ML estimates (not first-principles results)

ML-r2SCAN+U gives Co3MnO8 [P63mc] (remark: without LO-TO splitting) a highest zone-center phonon of 747 cm-1. ML-r2SCANh predicts that Ba2PbTeO6 [R-3] (remark: without LO-TO splitting) has a highest zone-center phonon of 689 cm-1.